Within ML-r2SCAN with HSE06 band edges, ZrRh3 on AlGaAs2(001) (remark: this method failed a lab check) is found to have an n-type barrier height of 0.84 eV.
Within ML-r2SCAN with HSE06 band edges, ScB12 deposited on 6H-SiC(000-1) (remark: this method failed a lab check) is found to have an n-type barrier height of 1.68 eV.
Within ML-r2SCAN with HSE06 band edges, NbAl3 deposited on SiGe(100) (remark: this method failed a lab check) is found to have an n-type barrier height of 0.55 eV.
Within ML-r2SCAN with HSE06 band edges, Sc3In deposited on Si(100), with segregated Mo (remark: this method failed a lab check) is found to have an n-type barrier height of 0.16 eV.
MoAl5 deposited on Ga2AsSb(110) was studied in ML-r2SCAN with HSE06 band edges (remark: this method failed a lab check), where its n-type barrier height equals 0.08 eV.
Within ML-r2SCAN with HSE06 band edges, Mo3Ga on SiGe(110) (remark: this method failed a lab check) is found to have an n-type barrier height of 0.61 eV.
Within ML-r2SCAN with HSE06 band edges, RuO2 deposited on Ge(111) (remark: this method failed a lab check) is found to have an n-type barrier height of 0.45 eV.
LaCu2 deposited on 4H-SiC(000-1) was studied in ML-r2SCAN with HSE06 band edges (remark: this method failed a lab check), where its n-type barrier height equals 2.21 eV.
Within ML-r2SCAN with HSE06 band edges, Mo3Ga deposited on InGaAs2(001) (remark: this method failed a lab check) is found to have an n-type barrier height of -0.04 eV.
Within ML-r2SCAN with HSE06 band edges, Zr3In on AlGaSb2(001) (remark: this method failed a lab check) is found to have an n-type barrier height of 0.41 eV.
NiAl deposited on Si(111) was studied in ML-r2SCAN with HSE06 band edges (remark: this method failed a lab check), where its n-type barrier height equals 0.51 eV.
RuB2 on ZnTe(001) was studied in ML-r2SCAN with HSE06 band edges (remark: this method failed a lab check), where its n-type barrier height equals 1.16 eV.